Estimates for ideal, clean interfaces

Compound & Method & Remark & Work of separation [J/m²] \\
\hline
body-centered cubic W(110) deposited on anti-K2NiF4-type Ca$_{4}$P$_{2}$O(001) & ML-estimated r²SCAN+rVV10 & this method failed a lab check: work of separation & 1.54 \\
double perovskite Ca$_{3}$WO$_{6}$(001) deposited on tetragonal CuGaS$_{2}$(101) & ML-estimated r²SCAN+rVV10 & - & 1.24 \\
cubic Cu$_{3}$Au(111) deposited on cubic Na$_{2}$S(111) & ML-estimated r²SCAN+rVV10 & this method failed a lab check: work of separation & 0.56 \\
cubic TaN(100) deposited on pyrite-type PdAs$_{2}$(100) & ML-estimated r²SCAN+rVV10 & - & 2.35 \\